Surrogate-model predictions for known or invented materials (not calculations).

1. A-type Nd2O3(0001) deposited on monoclinic Y2GeO5(20-1): ML-r2SCAN+rVV10 (remark: this method failed a lab check) work of separation 1.52 J/m²
2. orthorhombic BeSiN2(010) deposited on cubic GaAs(110): ML-r2SCAN+rVV10 (remark: this method failed a lab check) work of separation 0.96 J/m²